Estimates, from a fitted model

fwiw the ML-estimated bandgap of Zn0.8Be0.2SiO2 is 5.69 electron volts
fwiw the ML-estimated bandgap of H2AuC3SNF3 is 2.86 electron volts
fwiw the ML-estimated bandgap of CsSb0.04P3.96N7 is 4.33 electron volts
fwiw the ML-estimated bandgap of TlB3As1.9Sb0.1S10 is 2.53 electron volts